Estimates for ideal, clean interfaces

Formula & Functional & Remark & Work of separation (WoS) [J/m²] \\
\hline
hexagonal Tc (10-11)/tetragonal ZrSiO4 (110) & ML-estimated r²SCAN+rVV10 & this method failed a lab check: work of separation & 1.64 \\
P42/n Hf3Ge(100) on Pm-3m K3OI(110) & ML-estimated r²SCAN+rVV10 & this method failed a lab check: work of separation & 0.94 \\
hexagonal LaCu2 (10-10)/cubic Li2O (111) & ML-estimated r²SCAN+rVV10 & this method failed a lab check: work of separation & 0.75 \\
tetragonal ZnGa2S4 (100)/cubic CuCl (100) & ML-estimated r²SCAN+rVV10 & - & 1.06 \\
tetragonal Ti5Si4 (001)/hexagonal CdS (10-10) & ML-estimated r²SCAN+rVV10 & this method failed a lab check: work of separation & 1.82 \\
monoclinic CoGe (001)/cubic ZrRh3 (111) & ML-estimated r²SCAN+rVV10 & - & 3.84 \\
hexagonal Zr (0001)/tetragonal Pd4S (100) & ML-estimated r²SCAN+rVV10 & - & 4.74 \\
cubic FeCo (110)/cubic VN (100) & ML-estimated r²SCAN+rVV10 & - & 3.12 \\
orthorhombic TiB (210)/hexagonal Ti3Al (10-10) & ML-estimated r²SCAN+rVV10 & - & 4.2 \\
monoclinic Pd7Se2 (001)/cubic Ge (110) & ML-estimated r²SCAN+rVV10 & this method failed a lab check: work of separation & 2.4 \\
tetragonal Ta3B2 (100)/tetragonal V3S (110) & ML-estimated r²SCAN+rVV10 & - & 4.75 \\
cubic Cs2TeCl6 (111)/cubic CdF2 (111) & ML-estimated r²SCAN+rVV10 & - & 0.34 \\
cubic KCl (110)/cubic Xe (111) & ML-estimated r²SCAN+rVV10 & - & 0.12 \\
Fm-3m TaC(100) on Pa-3 PdSb2(100) & ML-estimated r²SCAN+rVV10 & - & 1.2 \\
cubic NbN (100)/monoclinic LaTaO4 (001) & ML-estimated r²SCAN+rVV10 & this method failed a lab check: work of separation & 1.11 \\
Pm-3m ScPd3(111) on P63/mmc Co(0001) & ML-estimated r²SCAN+rVV10 & - & 3.33 \\
Pm-3m ZrRh3(100) on Pm-3m LaZn(110) & ML-estimated r²SCAN+rVV10 & - & 3.94 \\
cubic K2Se (111)/tetragonal ZrO2 (100) & ML-estimated r²SCAN+rVV10 & - & 0.49 \\
Pnnm Pd2B(110) on C2/c BiO2(111) & ML-estimated r²SCAN+rVV10 & this method failed a lab check: work of separation & 1.86 \\
P6/mmm CoSn(0001) on F-43m InSb(111)B & ML-estimated r²SCAN+rVV10 & this method failed a lab check: work of separation & 2.31 \\
hexagonal Hf5Si3 (0001)/tetragonal CuAu (110) & ML-estimated r²SCAN+rVV10 & - & 3.75 \\
cubic YN (100)/monoclinic BiVO4 (010) & ML-estimated r²SCAN+rVV10 & - & 1.41 \\
cubic MgO (100)/tetragonal ZnAl2Te4 (100) & ML-estimated r²SCAN+rVV10 & - & 0.19 \\
cubic LaS (100)/cubic NbC (100) & ML-estimated r²SCAN+rVV10 & - & 1.32 \\
hexagonal LiO (0001)/rhombohedral MoS2 (0001) & ML-estimated r²SCAN+rVV10 & - & 0.45 \\
cubic NbN (100)/orthorhombic TiGe2 (111) & ML-estimated r²SCAN+rVV10 & - & 1.51 \\
cubic AuZn (111)/hexagonal Ti2AlN (0001) & ML-estimated r²SCAN+rVV10 & - & 3.81 \\
P-3m1 TiTe2(0001) on I4/mmm WSi2(001) & ML-estimated r²SCAN+rVV10 & - & 0.86 \\
P63/mmc V2AlC(0001) on Fm-3m Rb2PbCl6(111) & ML-estimated r²SCAN+rVV10 & this method failed a lab check: work of separation & 2.81 \\
cubic KI (110)/cubic LiZnP (110) & ML-estimated r²SCAN+rVV10 & - & 0.38 \\
tetragonal Nb5Se4 (100)/cubic Pb (100) & ML-estimated r²SCAN+rVV10 & - & 0.36 \\
cubic Ag (100)/monoclinic TaON (11-1) & ML-estimated r²SCAN+rVV10 & this method failed a lab check: work of separation & 1.03 \\